Machine-learning estimates, not calculations

a film of Ti6Ge5 (011) on Y2C (0001) was studied in ML-estimated r²SCAN+rVV10, where its work of separation W_sep equals 2.4 J m-2.